## KMoH2Br8 (P-1)
ML-r2SCAN+U+rVV10 results
average electron effective mass: 2.01 m_e

## Na16B16Te3S21O8 (P-1)
ML-r²SCAN results
average electron effective mass: 2.21 m_e